Estimates, from a fitted model

Columns: ML-estimated band gap [eV]; ML-estimated volume per atom V₀ [Å³]
WNaCsO4 = 5.12 19.33
Tl2SnAs2O6 = 2.93 16.94
GaCsBr4 = 4.68 37.4
Ba2RhSbSe5 = 1.10 27.7
Lu0.1Nd0.9VO4 = 3.59 14.28
Al1.65Fe0.35O3 = 3.29 9.41
Nd6La2K6O15 = 4.90 18.11
Li2SiMoO6 = 3.62 10.59